Values estimated by a neural network for known or invented materials (not simulated directly):

Calculations on a (1 3 1)-oriented Ta2TiC3 surface in C2/m with ML-DFT (r2SCAN) yield a work function of 3.57 eV.